These calculated values have been blurred a little, so none is exact

Q: What does approximate HSE06 give for La on Hf's site next to Ta on Hf's site in HfO2 [Pca21] (remark: the host may rearrange around La_Hf–Ta_Hf(+2))?
A: The thermodynamic charge transition level (+2/+1) from the valence band is 0.25 eV.